Surrogate-model predictions

{"formula": "IrGe(001) deposited on ZnGa2Se4(100)", "xc": "ML-r²SCAN+rVV10", "remark": "this method failed a lab check: work of separation", "work of separation [J/m²]": 1}
{"formula": "CsICl2(01-12) deposited on NiF2(101)", "xc": "ML-r²SCAN+rVV10", "work of separation [J/m²]": 0.3}
{"formula": "HfB2(11-20) deposited on Cu(100)", "xc": "ML-r²SCAN+rVV10", "work of separation [J/m²]": 3.8}
{"formula": "PtGe2(110) deposited on NdTe(100)", "xc": "ML-r²SCAN+rVV10", "work of separation [J/m²]": 1.3}